amorphous aluminum silicon gallium oxynitride (Si/(Al+Si+Ga) = 0.38, Ga/(Al+Si+Ga) = 0.08, N/(N+O) = 0.42); ML-r²SCAN+rVV10 (remark: a learned potential made the glass); energy of formation ΔEf: -2.19 eV atom⁻¹